At the ML-r2SCAN level, LaMg2Mn2 (P4/nmm) shows a product of resistivity and mean free path of 31 ×10⁻¹⁶ Ω m². According to ML-r²SCAN+U, CaMn(PO₄)₂ (#147) has a ν of 0.21. At the ML-r2SCAN level, Sc₂ZrAg (#225) shows a net spin moment of 0.00 Bohr magnetons per atom. At the ML-r²SCAN+rVV10 level, C49 ZrSi₂(010) on a tetragonal Rb₂CaH₄(001) substrate shows a dipole-induced potential shift at the interface of 3.1 eV. At the ML-r²SCAN+rVV10 level, Sc₄AgBiS₈ (#115) shows a hole mass parallel to the c-axis of 1.3 mₑ. At the ML-r²SCAN+rVV10 level, Y₆As₅S (#12) shows an absorption cross section per unit volume of a small sphere in water from 400 to 700 nm of 10 μm²/μm³. According to ML-r2SCAN, La₂Mg₄PdAu (#38) has a formation energy E_f calculated with spin–orbit coupling (SOC) of -0.5 eV atom⁻¹. According to ML-r2SCAN, Ca₄La₉Mg₁₀Ag₉Au₃ (#166) has a Fermi-level DOS including spin-orbit effects of 0.7 per eV per atom.